ML-r²SCAN with HSE06 band edges predicts that Be_B in orthorhombic Mg₈B₅N₁₀I (#74) (remark: further charges may be stable) has a (0/-) thermodynamic transition level above the valence band edge of 1.35 eV.
ML-r²SCAN with HSE06 band edges predicts that V_S in monoclinic TiZnAg₂Se₂S₂ (#5) (remark: further charges may be stable) has a (0/-) thermodynamic transition level above the valence band edge of 1.57 eV.